{"formula": "InP–AlAs0.3125P0.625Sb0.0625 heterointerface (substrate: InP(001))", "xc": "ML-HSE06 + spin-orbit coupling", "predicted E_g(second layer) [eV]": 1.3}
{"formula": "Ge0.25Si0.75–Ge0.65625Si0.34375 heterointerface (substrate: Si0.5Ge0.5(001))", "xc": "ML-HSE06 + spin-orbit coupling", "predicted E_g(second layer) [eV]": 0.9}
{"formula": "GaP0.4375As0.5625–Al0.25Ga0.75As0.375P0.625 heterointerface (substrate: InAs(001))", "xc": "ML-HSE06 + spin-orbit coupling", "predicted E_g(second layer) [eV]": 0.55}
{"formula": "ZnO–Al0.8125In0.1875N heterointerface (substrate: GaN(0001))", "xc": "ML-HSE06 + spin-orbit coupling", "predicted E_g(second layer) [eV]": 3.6}
{"formula": "AlP0.375As0.625–AlP heterointerface (substrate: GaAs(001))", "xc": "ML-HSE06 + spin-orbit coupling", "predicted E_g(second layer) [eV]": 1.9}
{"formula": "Zn0.4375Cd0.5625Se/Al0.5Ga0.5As0.75P0.25 on GaAs(001)", "xc": "ML-HSE06 + spin-orbit coupling", "predicted E_g(second layer) [eV]": 1.9}
{"formula": "In0.1875Al0.125Ga0.6875As–In0.0625Al0.5625Ga0.375As0.875P0.125 heterointerface (substrate: GaP(001))", "xc": "ML-HSE06 + spin-orbit coupling", "predicted E_g(second layer) [eV]": 1.5}
{"formula": "GaP0.3125As0.6875–In0.0625Al0.0625Ga0.875As heterointerface (substrate: InP(001))", "xc": "ML-HSE06 + spin-orbit coupling", "predicted E_g(second layer) [eV]": 0.7}
{"formula": "Ga0.1875In0.8125As–Al0.4375Ga0.5625As0.5Sb0.5 heterointerface (substrate: AlAs0.625Sb0.375(001))", "xc": "ML-HSE06 + spin-orbit coupling", "predicted E_g(second layer) [eV]": 1.4}
{"formula": "Al0.375In0.625As–In0.5Al0.5As0.25Sb0.75 heterointerface (substrate: In0.5Al0.5Sb(001))", "xc": "ML-HSE06 + spin-orbit coupling", "predicted E_g(second layer) [eV]": 0.7}
{"formula": "Mg0.375Cd0.0625Zn0.5625O–Ga0.8125Al0.1875N heterointerface (substrate: Al0.5Ga0.5N(10−10))", "xc": "ML-HSE06 + spin-orbit coupling", "predicted E_g(second layer) [eV]": 3.5}
{"formula": "Ga0.5625In0.4375As–Zn0.4375Cd0.5625S0.6875Te0.3125 heterointerface (substrate: InP(001))", "xc": "ML-HSE06 + spin-orbit coupling", "predicted E_g(second layer) [eV]": 1.5}
{"formula": "In0.25Al0.0625Ga0.6875Sb–In0.8125Al0.0625Ga0.125As0.9375Sb0.0625 heterointerface (substrate: InP(001))", "xc": "ML-HSE06 + spin-orbit coupling", "predicted E_g(second layer) [eV]": 0.42}
{"formula": "GaSb/In0.1875Al0.75Ga0.0625As0.25Sb0.75 on In0.875Al0.125As(001)", "xc": "ML-HSE06 + spin-orbit coupling", "predicted E_g(second layer) [eV]": 1.4}
{"formula": "Ga0.8125Al0.1875As–In0.3125Al0.625Ga0.0625P heterointerface (substrate: InP(001))", "xc": "ML-HSE06 + spin-orbit coupling", "predicted E_g(second layer) [eV]": 1.7}
{"formula": "Si0.09375Ge0.8125Sn0.09375–Ge0.28125Si0.71875 heterointerface (substrate: Zn0.625Cd0.375Se(001))", "xc": "ML-HSE06 + spin-orbit coupling", "predicted E_g(second layer) [eV]": 0.50}
{"formula": "In0.6875Ga0.3125As0.125P0.875–ZnTe0.3125S0.6875 heterointerface (substrate: GaAs(001))", "xc": "ML-HSE06 + spin-orbit coupling", "predicted E_g(second layer) [eV]": 2.1}
{"formula": "Zn0.5Hg0.5Se–Al0.375In0.625As heterointerface (substrate: InP(001))", "xc": "ML-HSE06 + spin-orbit coupling", "predicted E_g(second layer) [eV]": 1.2}
{"formula": "Al0.875Ga0.125As/ZnS0.25Se0.75 on GaAs(110)", "xc": "ML-HSE06 + spin-orbit coupling", "predicted E_g(second layer) [eV]": 2.4}
{"formula": "Cd0.75Zn0.25Se–AlP heterointerface (substrate: Zn0.25Cd0.75Se(001))", "xc": "ML-HSE06 + spin-orbit coupling", "predicted E_g(second layer) [eV]": 1.3}
{"formula": "Zn0.3125Cd0.125Mg0.5625S0.4375Se0.5625–Hg0.25Zn0.375Cd0.1875Mg0.1875Se heterointerface (substrate: InP(001))", "xc": "ML-HSE06 + spin-orbit coupling", "predicted E_g(second layer) [eV]": 1.5}
{"formula": "Sn0.0625Ge0.9375–Ga0.6875In0.3125As heterointerface (substrate: Si0.46875Ge0.53125(001))", "xc": "ML-HSE06 + spin-orbit coupling", "predicted E_g(second layer) [eV]": 0.8}
{"formula": "Ga0.625In0.375As–MgSe heterointerface (substrate: GaSb(110))", "xc": "ML-HSE06 + spin-orbit coupling", "predicted E_g(second layer) [eV]": 3.0}
{"formula": "Al0.6875In0.3125P–In0.875Ga0.125As0.8125P0.1875 heterointerface (substrate: GaAs(001))", "xc": "ML-HSE06 + spin-orbit coupling", "predicted E_g(second layer) [eV]": 0.60}